* Ca3Ge2As4 [P2_1/c], O-for-As substitution, optimal growth conditions for forming the defect: ML-r2SCAN with HSE06 band edges (remark: further charges may be stable) midgap formation energy 1.8 eV
* HfTi4N6 [Cmcm]: ML-r2SCAN meta-GGA estimated band-gap energy 0.0 eV
* monolayer GaTe on As(01-12): ML-r2SCAN+rVV10 work of separation without relaxation 0.3 J/m^2
* Cd0.4375Zn0.5625Se/Al0.25Ga0.75As0.5Sb0.5 heterostructure, (001) orientation, at the in-plane lattice constant of MgS0.75Te0.25: ML-HSE06 with spin–orbit coupling (remark: this method failed a lab check) conduction band step from Zn0.5625Cd0.4375Se to Al0.25Ga0.75As0.5Sb0.5 0.5 eV
* Sr2PdIn7 [P-4m2]: ML-r2SCAN meta-GGA shear elastic modulus 15 GPa
* YMnSi3Pd2Cl [Amm2], (001) surface plane: ML-r2SCAN meta-GGA specific surface energy 0.2 J/m^2
* Bi2In4S9(100)/RbLaO2(10-14) interface: ML-r2SCAN+rVV10 (remark: this method failed a lab check) work of separation 0.4 J/m^2
* La8TiSbAs3Se7 [P4/nmm]: ML-r2SCAN+rVV10 ω_p 2.5 eV
* Si3N4 [Fd-3m], P-for-N substitution, optimal growth conditions for forming the defect: ML-r2SCAN with HSE06 band edges (remark: further charges may be stable) midgap formation energy 5.1 eV
* Au2HfSi [Cmcm], (001) surface: ML-r2SCAN meta-GGA r²SCAN ΔE_ads(H) -0.3 eV
* CsTlTe [P21/m], (10-1) surface: ML-r2SCAN+rVV10 specific surface energy 0.2 J/m^2
* amorphous Si34Sc33La33 oxynitride with 30% N: ML-r2SCAN meta-GGA (remark: a learned potential made the glass) estimated gap with tail states 3.0 eV
* C6H14N2O2Si [P-1]: ML-HSE06 hybrid DFT (remark: without LO-TO splitting) highest phonon wavenumber at q = 0 (without LO–TO splitting) 3192 1/cm
* bilayer BI: ML-r2SCAN+rVV10 (remark: this method failed a lab check) work of separation 0.21 J/m^2
* a-SiO2/a-HfO2 (oxide layer: 75% Sc + 25% La): ML-r2SCAN meta-GGA (remark: a learned potential made the glass; this method failed a lab check; the HfO2 is largely crystalline) change in threshold voltage -0.28 V
* Na11CuMo6O24 [P1]: ML-r2SCAN meta-GGA ion-clamped dielectric constant (r²SCAN) 2.9